Machine-learning estimates for materials that may not exist (not simulated directly):

Formula & Symmetry & Case & Functional & Remark & Result \\
\hline
AuZn on top of SiGe(100) & - & - & ML-r2SCAN with HSE06 band edges & this method failed a lab check & electron injection barrier 0.84 eV \\
bismuth vanadate (BiVO4) & No. 121 & (101) surface plane, from the bulk band edges & ML-r²SCAN & - & ionization energy 6.21 eV \\
SrMg2O3 & No. 164 & - & ML-r2SCANh & - & predicted band-gap energy 4.90 eV \\
Re & P63/mmc & dilute Sn solute & ML-r²SCAN & - & solution energy referenced to the solute's elemental chemical potential 1.31 eV \\
NaI(100) [Fm-3m]/GaO2H(100) [Pnma] heterojunction & - & - & ML-r2SCAN+rVV10 with HSE06 band edges & - & valence band offset Ev(NaI) − Ev(GaO2H) 2.65 eV \\
junction between Ga0.6875In0.3125P and GaSb, coherently strained to (001)-oriented GaAs & - & - & ML-HSE06 + SOC & this method failed a lab check & conduction band offset Ec(GaSb) − Ec(In0.3125Ga0.6875P) -0.06 eV \\
amorphous Hf61Sc29Si10 oxynitride with 31% N & - & - & ML-r2SCAN+rVV10 & a learned potential made the glass & formation energy E_f -3.03 eV per atom \\
Cu(111)/LiTaO3(10−10) interface & - & - & ML-r2SCAN+rVV10 with HSE06 band edges & - & electron injection barrier 1.46 eV \\